These calculated values have been blurred a little, so none is exact

- Hf0.5Zr0.5O2 in hafnia's polar orthorhombic form, with Hf and Zr in alternate (001) planes, nearest-neighbor pair of substitutional magnesium on the hafnium sublattice and fluorine at an oxygen site: approximate HSE06 (remark: the host may rearrange around F_O–Mg_Hf(+1); the host may rearrange around Mg_Hf(+1); a lower state of Mg_Hf(+1) may be missing) binding energy at E_F = the host's own trapped hole's level 1.09 eV
- crystalline InGaZnO4, with Ga and Zn ordered in rows, Li on Zn's site next to Mg on Zn's site: approximate HSE06 transition level above valence band (0/-1) 0.06 eV
- alpha-Al2O3 [R-3c], nearest-neighbour pair of the Y-on-Al substitution and Ti substituting for Al: approximate HSE06 +2/+1 level relative to the VBM -0.05 eV
- α-quartz SiO2, Sn on Si's site next to interstitial O: approximate HSE06 binding energy (positive if they attract) (Fermi level at the valence band's top) 1.17 eV
- beta-Ga2O3 [C2/m], S_O-Zr_Ga pair: approximate HSE06 pair binding energy (S_O(+2) + Zr_Ga(+1) → S_O–Zr_Ga(+3)) -1.04 eV
- bulk hexagonal BN, C on B's site next to a vacancy of N: approximate HSE06 (remark: C_B–v_N can rearrange into a lower defect) pair binding energy (C_B(+1) + v_N(+1) → C_B–v_N(+2)) -1.11 eV
- GaN, interstitial Ni carrying total charge 0, wurtzite: approximate r2SCAN migration barrier (within the (0 0 1) plane) 0.84 eV
- zinc-blende CdTe, substitutional In on the Cd site and the Na_Cd substitutional defect side by side: approximate HSE06 fixed-charge binding energy for In_Cd(+1) + Na_Cd(-1) → In_Cd–Na_Cd(0) 0.64 eV
- wurtzite BeO, F substituting for O immediately neighbouring an empty O lattice site: approximate HSE06 fixed-charge binding energy (q = +3) -1.38 eV
- bixbyite In2O3 [Ia-3], N on O's site: approximate HSE06 transition level for +4/+3 relative to the VBM 0.92 eV
- 2H-MoS2 [P63/mmc], C on the S sublattice in the first coordination shell of W at a site normally held by Mo: approximate HSE06 (remark: at or just beyond a band edge in HSE06) thermodynamic charge transition level (-1/-2) from the valence band 0.86 eV
- ZnO, Mg on Zn moving with a neighbouring V_Zn [-2], wurtzite: approximate HSE06 migration barrier (within the (0 0 1) plane) 1.01 eV